Within ML-DFT (r2SCAN), Mg17GaLa (R3m) is found to have an intraband plasma frequency of 3.28 eV.
Within ML-r2SCAN+rVV10, C17H12MnNO4 (P-1) is found to have a m_e* of 9.5 m₀.
LaP2O2N3 (P2_1/c) was studied in ML-DFT (r2SCAN), where its hole effective mass equals 1.89 m₀.
a hexagonal GaN(11-20)/B6P(10-11) stack, fit 2 was studied in ML-r2SCAN+rVV10 with HSE06 band edges, where its valence-band offset (GaN minus B6P) equals -0.71 eV.
Within ML-DD-RSH-CAM, a chlorine substitutional on oxygen in β-hafnium oxyphosphate (remark: further charges may be stable) is found to have a (−1/0) CTL above the VBM of 6.94 eV.
monolayer MoSe2 on Pb(111) was studied in ML-r2SCAN+rVV10, where its unrelaxed separation energy per unit area equals 0.43 J/m².
Within ML-r2SCAN with HSE06's shift, melt-quenched amorphous tungsten boron titanium tantalum oxide (W0.52B0.34Ti0.11Ta0.03O2.365) (remark: a learned potential made the glass; this method failed a lab check) is found to have a predicted E_Tauc of 4.16 eV.
Within an ML model of a learned potential, melt-quenched amorphous Se-Sb-Al-Te (24 at.% Sb, 15 at.% Al and 8 at.% Te, balance Se) is found to have a density ρ of 4.83 g cm⁻³.